Estimates, from a fitted model

# ML-estimated fundamental gap [eV]; ML-estimated high-frequency dielectric constant
RbInS3O8 = 4.62 2.84
In1 S8 Tl1 W2 = 1.94 6.2
Bi1 Hg1 Rb1 Se3 = 1.36 7.8
Cs2 Ga2 Ge1 S6 = 3.32 4.13
Er2Al0.05CuB3.95O10 = 3.35 3.34
B1 La3 N2 Te3 = 1.47 7.7
Ca2 Co1 O12 Si3 Ta1 = 3.30 3.13
Na0.1Ag0.9BiSe2 = 0.47 19.0